Machine-learning estimates, not calculations

t-ZrO₂ (100) covered by NiGe (001) / estimated r2SCAN+rVV10 (remark: this method failed a lab check: work of separation) / ideal work of separation: 1.52 J m-2